Machine-learning estimates for known or invented materials (not simulated directly).

When the (110) surface of CrNi2B4 (P2/m) is calculated with ML-DFT-r2SCAN, the work function Φ is 5.08 eV.
When Ba4La2Si21Mo6W3 (P3m1) is calculated with ML-DFT-r2SCAN, the E_form is -0.37 eV per atom.
When Co3 Rh2 Th7 Zn1 (No. 19) is calculated with ML-DFT-r2SCAN, the ωp is 1.82 eV.
We ran ML-DFT-r2SCAN on La1 O9 Sb1 W2 (No. 15) and found that its electron effective mass is 3.2 m_0.
When As15 Ga15 I1 Na1 (No. 156) is calculated with ML-r²SCANh, the E_form is -0.47 eV per atom.
We ran ML-r²SCAN+rVV10 with HSE06 band edges on C2/c Pd5B2(100) on Pna21 CdP2(100) (remark: this method failed a lab check) and found that its φBn is 1.22 eV.
When monolayer BiOBr on Pt(110) is calculated with ML-r²SCAN+rVV10, the work of separation without relaxation is 0.72 J/m².
We ran ML-r²SCAN+rVV10 on the (132) surface plane of Cr1 S4 (No. 15) and found that its ionization energy is 5.29 eV.
When Cd1 Mg1 O2 (No. 152) is calculated with ML-DFT-r2SCAN, the static dielectric constant is 8.9.
When Be5Sb2Te4 (Pnma) is calculated with ML-r²SCAN and r²SCAN+rVV10, the high-frequency dielectric constant is 9.1.
We ran ML-r²SCAN+rVV10 on Be1 Ge1 Li2 O4 (No. 1) and found that its hole effective mass is 3.5 m_0.
When Al1 Ga2 O4 (No. 164) is calculated with ML-r²SCAN+rVV10, the rigidity modulus is 47.8 GPa.
When the (110) surface plane of Hf5 Nb1 S4 (No. 12) is calculated with ML-DFT-PBEsol, the γ_surf is 1.39 J/m².
When holmium phosphate (No. 65) is calculated with ML-r²SCAN, quasi-harmonic to first order, the mean linear thermal expansion coefficient at room temperature from r2SCAN is 6.2 10⁻⁶/K.
We ran ML-DFT-HSE06 on Mn5 O8 (No. 166) and found that its high-frequency dielectric constant is 5.70.
When the β-Al₀.₂₅In₀.₅Ga₁.₂₅O₃/β-Sc₀.₂₅Lu₀.₂₅Ga₁.₅O₃ heterojunction, coherently strained to (001)-oriented β-Al₀.₇₅In₀.₅Ga₀.₇₅O₃ is calculated with an ML model of a dielectric-dependent hybrid + SOC (remark: this method failed a lab check), the CBO (second layer − the first layer) is 0.54 eV.
We ran an ML model of the study of adsorption in HSE06 (starting from r²SCAN's structures) on the (310) surface plane of Al1 Ga1 Se2 (No. 140) and found that its E_ads(O) from HSE06 is 0.28 eV.
We ran ML-DFT-HSE06 on K2 O12 Si1 Te3 (No. 4) and found that its high-frequency dielectric constant is 3.18.
We ran ML-DFT-r2SCAN on Ag9 Ga18 Mo1 Zr1 (No. 6) and found that its bulk resistivity at room temperature is 38.9 μΩ·cm.
We ran ML-r²SCAN with HSE06 band edges on Mo2N on ZnO(0001) (remark: this method failed a lab check) and found that its φBn is -0.24 eV.
We ran ML-r²SCAN+rVV10 with HSE06 band edges on Ag(111) on CaSnO3(001) (orthorhombic perovskite structure) and found that its φBn is 0.91 eV.
We ran ML-DFT-HSE06 on the point defect Al_Si in Ba1 N10 Si7 (No. 7) (remark: further charges may be stable) and found that its acceptor ionization energy (0/−) is 0.88 eV.
We ran ML-r²SCAN+rVV10 with HSE06 band edges on hexagonal InN(11-20) covered by tetragonal AgAlSe₂(110) and found that its VBO (film − the substrate) is 0.33 eV.
We ran ML-r²SCAN+rVV10 on the (010) surface plane of As1 Bi1 O3 (No. 14) and found that its ionization energy is 5.72 eV.